Neural-network predictions for possibly hypothetical materials (not first-principles results)

Within ML-r²SCAN+rVV10, Be3Sb2P4 (R3, no. 146) is found to have a magnetic moment of 0.000 μ_B/atom.
CsBiSnTe3 (P-6m2, no. 187) was studied in ML-r²SCAN+rVV10, where its electron mass parallel to the c-axis equals 0.96 m_0.